Machine-learning estimates for known or invented materials (not simulated directly).

We ran ML-r2SCAN meta-GGA on a dilute V solute in Mo [Im-3m] and found that its ΔH_sol (elemental solute reference) is -0.51 eV.
We ran ML-r2SCAN meta-GGA on a dilute Ag solute in Zr [P63/mmc] and found that its ΔH_sol (elemental solute reference) is 0.29 eV.